{"formula": "Rb2CeSe3O12", "sg": "R-3m, #166", "xc": "ML-DFT (r2SCAN)", "hole mass [m0]": 5}
{"formula": "CaNi", "sg": "Cmcm, #63", "xc": "ML-DFT (r2SCAN)", "free-carrier plasma frequency [eV]": 3.2}
{"formula": "β-Al0.25In0.25Ga1.5O3/β-Al1.5Ga0.5O3 on β-Al0.25In0.25Ga1.5O3(−201)", "xc": "an ML model of a dielectric-dependent hybrid + spin-orbit coupling", "remark": "this method failed a lab check", "barrier height for electrons going from β-Al0.25In0.25Ga1.5O3 to β-Al1.5Ga0.5O3 [eV]": 1.0}
{"formula": "Mg2InAg6Ir2Pt5", "sg": "P2/m, #10", "xc": "ML-DFT (r2SCAN)", "modulus of rigidity [GPa]": 56}
{"formula": "amorphous As19Sb23Ge25Te33", "xc": "ML-r2SCAN+rVV10", "remark": "a learned potential made the glass", "material density [g/cm^3]": 5.6}
{"formula": "Cu2CdSeS4", "sg": "Pmn21", "xc": "ML-DFT (r2SCAN)", "ε(0)": 11}
{"formula": "amorphous Se53Ta31Sr16 oxide", "xc": "ML-DFT (r2SCAN)", "remark": "a learned potential made the glass", "E_form [eV/atom]": -2.2}
{"formula": "amorphous Ge17S75As8", "xc": "ML-DFT (r2SCAN)", "remark": "a learned potential made the glass", "static relative permittivity εr": 5.8}
{"formula": "ordered Sc0.25Al0.75N", "sg": "Cm, #8", "case": "Si substituting for Al, at the allowed chemical potentials that minimize its formation energy", "xc": "ML-r2SCAN with HSE06 band edges", "remark": "further charges may be stable", "formation energy ΔEf with the Fermi level at the center of the bandgap [eV]": -0.6}
{"formula": "SnV2O6", "sg": "P-1, #2", "xc": "ML-r2SCAN+U", "hole mass [m0]": 3.0}
{"formula": "Sc–Y–La–O glass (16.8 at.% Sc, 16.4 at.% Y, 6.8 at.% La and 60 at.% O)", "xc": "ML-r2SCAN+rVV10", "remark": "a learned potential made the glass", "elastic modulus [GPa]": 114}
{"formula": "ScCu5Ir8Bi2", "sg": "P4/mmm, #123", "xc": "ML-r2SCAN+rVV10", "bulk modulus B0 [GPa]": 168}
{"formula": "CsNaTe3", "sg": "Cmc21, #36", "xc": "ML-hybrid DFT (HSE06)", "predicted electronic band gap [eV]": 1.0}
{"formula": "Ba4Be7GaSiN7", "sg": "I4/mcm", "xc": "ML-DFT (r2SCAN)", "optical permittivity ε_opt": 7.2}
{"formula": "SbTeSe glass (atomic ratio Sb:Te:Se = 12:32:56)", "xc": "ML-r2SCAN+rVV10", "remark": "a learned potential made the glass", "E_form [eV/atom]": 0.0}
{"formula": "Zn–In–Zr–O glass (27.2 at.% Zn, 12.9 at.% In, 4.5 at.% Zr and 55.5 at.% O)", "xc": "ML-DFT (r2SCAN)", "remark": "a learned potential made the glass", "static relative permittivity εr": 15}
{"formula": "BeAu on Si(110)", "xc": "ML-DFT (r2SCAN)", "specific interfacial energy [J/m^2]": 0.8}
{"formula": "Ag2MgSiTe4", "sg": "I-42m, #121", "case": "diffusion of interstitial Ag, ion charge: 1, path: the easiest", "xc": "ML-r2SCAN+rVV10 on a learned potential's paths", "migration barrier Em [eV]": 0.2}
{"formula": "Sr4Bi2O", "sg": "I4/mmm, #139", "xc": "ML-DFT (r2SCAN)", "bulk modulus B0 [GPa]": 41}
{"formula": "Mg2SrSe3(021) surface", "sg": "Cc, #9", "case": "from the bulk band edges", "xc": "ML-r2SCAN+rVV10", "E_vac − E_VBM [eV]": 5.7}
{"formula": "RbCdGeAs2", "sg": "P-1", "case": "at 300 K", "xc": "ML-DFT (r2SCAN)", "lattice contribution to thermal conductivity in the isotopically pure limit [W/(m K)]": 1.2}
{"formula": "AsSbSeS glass (atomic ratio As:Sb:Se:S = 4:15:63:18)", "xc": "ML-r2SCAN with HSE06's shift", "remark": "a learned potential made the glass; this method failed a lab check", "predicted optical gap E_opt from Tauc extrapolation [eV]": 1.4}
{"formula": "GaSb/InxAl1−xAs (x = 0.5625) interface, (001) orientation, at the in-plane lattice constant of GaAs", "xc": "ML-HSE06 + spin-orbit coupling", "remark": "this method failed a lab check", "barrier height for holes going from GaSb to In0.5625Al0.4375As [eV]": 1.2}
{"formula": "Mg2Be4Zn3P6", "sg": "P21", "case": "P vacancy, in the growth that favours it most", "xc": "ML-r2SCAN with HSE06 band edges", "remark": "further charges may be stable", "formation energy ΔEf with the Fermi level at the center of the bandgap [eV]": 2.1}